Properties predicted by machine learning for real and hypothetical materials

- monoclinic Ca3SrNi4 (space group Pm): ML-r²SCAN intrinsic resistivity at 300 K 21.5 μΩ·cm
- monoclinic Sb3C4 (space group C2/m): ML-r²SCAN intrinsic resistivity at 300 K 22.9 μΩ·cm